These calculated values have been blurred a little, so none is exact.

Approximate r2SCAN | Mg in place of Ge or Si at the interface of Si0.5Ge0.5 on Ge(001) (0.78×10¹⁴ per cm²) (remark: the alloy is an ordered stand-in) | bulk-to-interface segregation energy ΔE_seg (Si0.5Ge0.5 bulk reference) | -0.39 eV
With the approximate HSE06 functional, the association energy (isolated defects minus complex) for neutral defects for the Be–Be complex (Be_In–Be_In) in zinc-blende indium(III) phosphide (remark: the host may rearrange around Be_In–Be_In(0)) works out to 0.5 eV.
Evaluating the (+1/0) level relative to the valence band maximum for the C–C complex (C_i–C_i) in cubic diamond (carbon) with approximate HSE06 gives about 0.6 eV.
For a system consisting of the Se-on-As or Se-on-P substitutional defect at the interface of In0.5Ga0.5P on (001) GaAs (1.56×10¹⁴ per cm²), the approximate r2SCAN bulk-to-interface segregation energy ΔE_seg (GaAs bulk reference) is -0.19 eV.
With the approximate HSE06 functional, the association energy (isolated defects minus complex) for Fermi level in the middle of the gap for the H–Y complex (H_i–Y_Hf) in hafnon (hafnium orthosilicate) works out to about 0.76 eV.
For the vacancy–vacancy complex (V_C–V_C) in zinc-blende carborundum, the association energy (isolated defects minus complex) for Fermi level in the middle of the gap expected from approximate HSE06 is about 0.3 eV.
If approximate HSE06 is used for B substituting for Ge at the interface between GaAs and the Ge(110) substrate (1.46×10¹⁴ per cm²), the resulting dopant segregation energy (interface minus Ge bulk) is about 0.09 eV.
Modelling the V3Nb/amorphous ZrO2 interface (remark: a learned potential made the glass) with approximate r2SCAN, one finds that the unrelaxed W_ad is about 3.65 J/m^2.
For the intergranular segregation free energy of Br solute in Mo at 850 K, approximate r2SCAN yields -1.7 eV.
Property: metastable (+4/+3) level's depth below the conduction band minimum; system: the N–C complex (N_O–C_O) in sapphire (aluminium oxide) (remark: the host may rearrange around C_O–N_O(+3)); approximate HSE06 value: about 7.8 eV.
Next is the In-on-Al or In-on-Ga substitutional defect at the interface of Al0.25Ga0.75As on (001) GaAs (1.56×10¹⁴ per cm²), where approximate HSE06 puts the bulk-to-interface segregation energy ΔE_seg (Al0.25Ga0.75As bulk reference) at about 0.0 eV.
With exchange and correlation described by approximate HSE06, the association energy (isolated defects minus complex) for neutral defects for the Zr–Zr complex (Zr_Al–Zr_Al) in wurtzite aluminium nitride (P6_3mc, hexagonal) is about 1.0 eV.
In approximate HSE06, the metastable (-2/-3) level's depth below the conduction band minimum associated with the N–Ge complex (N_O–Ge_Zr) in monoclinic zirconium oxide (P2_1/c, monoclinic) is about 0.87 eV.
Within the approximate r2SCAN approximation, the E_seg per defect for a Ru (10-15) grain boundary with O at interstitial site 3, substitutional C at the loose site and substitutional S at the tight site takes the value about -1.30 eV.
Estimated n-SBH for Sn(100) on HfSiO4(101) (zircon structure) (approximate r2SCAN+rVV10 with HSE06 band edges): about 3.31 eV.
[approximate HSE06] The barrier to migration along the (0 0 1) plane for H interstitial migration in hexagonal boron nitride (+1 charge state) is about 1.28 eV.
Our approximate r2SCAN estimate of the lowest energy found at a separation of 3.73 Å relative to the nearest-neighbor pair (charge state -1) for the Sr–F complex (Sr_Hf–F_O) in monoclinic hafnium dioxide (P2_1/c, monoclinic) is 0.62 eV.
